Estimates, from a fitted model

# ML-estimated Youngs modulus [GPa]; ML-estimated Debye temperature Θ_D [K]
Re₀.₅₉W₀.₄₁C (space group Fm3̄m) 574, 562
PtScAs 145, 288
Cu₂Si₂O₅ 73, 397
TiP₂ (space group P6₂22) 240, 646
Ta₀.₉₁V₀.₀₉C 515, 598
Fe₀.₈W₀.₂ 264, 403
CuNbBa₂C₆ 107, 330
Y0.92Ho0.08Co5 145, 360